GdNaI4 [P2/c] was studied in ML-r²SCAN, where its shear modulus equals 5.7 GPa.
Within ML-r2SCAN+rVV10, melt-quenched amorphous Sc-S-Se-Ge (33 at.% S, 27 at.% Se and 6 at.% Ge, balance Sc) (remark: a learned potential made the glass) is found to have a density of 3.85 g/cm³.
Bi8NiTi2Ca [Fmm2] was studied in ML-r²SCAN, where its shear modulus equals 22.7 GPa.
melt-quenched amorphous Se-As-In (24 at.% As and 5 at.% In, balance Se) was studied in ML-r²SCAN (remark: a learned potential made the glass), where its static dielectric constant equals 11.7.
Within ML-r2SCAN and r2SCAN+rVV10, ordered ZnTe0.5Se0.5 [Cm] is found to have a static permittivity of 10.0.
Within ML-HSE06, a Li-for-Ca substitution in PdCaP2O7 [Imma] (remark: further charges may be stable) is found to have a transition level above valence band (0/-1) of 0.12 eV.
VRh/diamond(100) was studied in ML-r²SCAN, where its interface energy equals 3.58 J/m².
CuCa2As2O8 [P-1] was studied in ML-r²SCAN, where its shear modulus equals 30.4 GPa.